Task: estimate the ML-r²SCAN, quasi-harmonic to first order result for LuZnBe(PO4)F4 (No. 8).
Answer: α_V/3 at room temperature (r2SCAN) 6 ppm/°C

Task: estimate the ML-r2SCAN result for MgZnGe2W2O12 (No. 1).
Answer: B_0 163 GPa

Q: What does ML-r2SCAN give for Na3SnMo6Se8 (010) (No. 2)?
A: The E_vac − E_VBM is 3.9 eV.

Q: What does ML-r2SCAN give for HgCa(BO3)F (Cm)?
A: The conduction-band effective mass is 0.6 m0.

Q: What does ML-r²SCAN+rVV10 give for a-(B2O3)0.46(SiO2)0.277(GeO2)0.263 (remark: a learned potential made the glass)?
A: The ρ is 2.3 g cm⁻³.

Q: What does ML-r2SCAN give for a-Ti0.61Si0.39O1.29N0.48 (remark: a learned potential made the glass)?
A: The per-atom formation energy is -2.4 eV atom⁻¹.

Task: estimate the ML-RPBE result for La8PtAu2 (221) (No. 12).
Answer: E_ads of OH (RPBE) -2.2 eV

Task: estimate the ML-r²SCAN+rVV10 with HSE06 band edges result for Pm-3m YB6(110) on Fm-3m ZrO2(110) (remark: this method failed a lab check).
Answer: Schottky barrier Φ_n 1.0 eV